Machine-learning estimates, not calculations

At the ML-estimated HSE06 hybrid DFT level, the complex formed by a Mn interstitial and a Mg substitutional on Hf in monoclinic ordered Hf0.5Zr0.5O2 [Pc, No. 7] (long-range-ordered alloy) shows an association energy (isolated defects minus complex) for neutral defects of 5.9 eV. According to ML-estimated r2SCAN meta-GGA, interstitial Br (Br(i)) diffusion in monoclinic Al2O3 [C2/m, No. 12] (θ-phase, 3+ charge state) has a migration barrier of 1.09 eV. At the estimated HSE06 hybrid DFT level, the complex formed by an O substitutional on S and an As substitutional on S in molybdenite (MoS2) [P63/mmc, No. 194] shows an association energy (isolated defects minus complex) for E_F at the CBM of 0.05 eV. At the surrogate HSE06 hybrid DFT level, Br on O's site next to interstitial O in monoclinic HfO2 [P21/c] shows an association energy (isolated defects minus complex) for (Br(O)-O(i))^1- from Br(O)^1+ + O(i)^2- of 1.13 eV.